Surrogate-model predictions

| formula | functional | remark | work of separation [J/m²] |
|---|---|---|---|
| Bi(01-12) on a ZnCN2(110) substrate | ML-predicted r2SCAN+rVV10 | this method failed a lab check: work of separation | 0.3 |